Surrogate-model predictions

At the ML-r²SCAN+rVV10 level, an orthorhombic FeAl3Si2(100)/hexagonal Pd2Ge(11-21) junction shows a work per unit area to separate the interface into two free surfaces of 2.5 J m-2.
According to ML-r²SCAN+rVV10, the interface between Ba(110) and B-terminated ScB2(0001) (aluminium diboride structure) (remark: this method has passed no lab check, and failed one on pairs that react) has a reversible work per unit area to separate the interface into two free surfaces of 3.1 J m-2.
At the ML-r²SCAN+rVV10 level, a monoclinic NbSb2(20-1)/monoclinic CaAl4O7(110) junction (remark: this method failed a lab check: work of separation) shows a work per unit area to separate the interface into two free surfaces of 0.8 J m-2.
According to ML-r²SCAN+rVV10, a hexagonal Ho(10-11)/trigonal Ni2In3(01-11) junction has a work per unit area to separate the interface into two free surfaces of 2.7 J m-2.
At the ML-r²SCAN+rVV10 level, P42/mnm IrO2(101) on C2/c CaAl4O7(100) (remark: this method failed a lab check: work of separation) shows a work per unit area to separate the interface into two free surfaces of 1.5 J m-2.
At the ML-r²SCAN+rVV10 level, P4/mmm FePt(001) on P213 OsSi(100) (remark: this method failed a lab check: work of separation) shows a work per unit area to separate the interface into two free surfaces of 4.3 J m-2.
According to ML-r²SCAN+rVV10, P3121 IrGe4(10-11) on Fm-3m ThN(111) has a work per unit area to separate the interface into two free surfaces of 3.2 J m-2.
At the ML-r²SCAN+rVV10 level, the interface between W(110) and GeO2(110) (rutile structure) (remark: this method failed a lab check: a work of adhesion's change between two substrates) shows a reversible work per unit area to separate the interface into two free surfaces of 2.1 J m-2.
At the ML-r²SCAN+rVV10 level, an orthorhombic V3B4(001)/tetragonal WB(112) junction shows a work per unit area to separate the interface into two free surfaces of 5.5 J m-2.
At the ML-r²SCAN+rVV10 level, Na(110) on ZnO(11−20) (wurtzite structure) (remark: this method failed a lab check: a work of adhesion's change between two substrates) shows a reversible work per unit area to separate the interface into two free surfaces of 0.9 J m-2.
At the ML-r²SCAN+rVV10 level, a cubic Na2S(111)/rhombohedral In6WO12(0001) junction shows a work per unit area to separate the interface into two free surfaces of 0.5 J m-2.
At the ML-r²SCAN+rVV10 level, Cu(111) on Si3N4(10−10) (α-silicon nitride structure) (remark: this method failed its lab check) shows a reversible work per unit area to separate the interface into two free surfaces of 2.1 J m-2.